Estimates, from a fitted model

# ML-estimated highest phonon frequency [meV]; ML-estimated bulk modulus [GPa]
AlSCl7 [Pc]: 69.5 7.5
BaNd0.4Gd1.6ZnO5: 80.5 123
K0.15Na0.85NbO3: 105 130
Bi6Ag2Tb2Se3S10: 34.9 49.7
Ba0.58Sr0.42MoO4 [I41/a]: 110 60
CuTe2As [Pnma]: 25.3 41.2
MnCN2: 248 87
CdIn4Cu2SnSe10: 29.8 40.7
tetragonal Cs3TeO8 [I-42m]: 107 25.6
Ir2Tm3Na3K8O14: 75.4 65
ZnH4Pb2Cl2O4: 326 34.4
Pr3Ni0.5SiTe1.75S5.25: 62.3 57
CaIr0.7Rh0.3O3: 84.6 169
Ca3BN2.1F0.9: 175 82
Ti3Y2K2S10: 52.0 35.6
AgTe2Cl: 24.8 28.3
Pr2V2MgO: 52.0 80
Ag0.97Rb0.03VOF4: 124 22.9
NdVTe4 [I41/amd]: 33.2 42.5
HgYRb4P3: 37.5 24.3
Sn3CaO7: 95.6 171
AsI3F8: 85.4 13.7
Mn0.71Fe0.29CO3: 182 110
Sc2MnCoO6: 80.9 191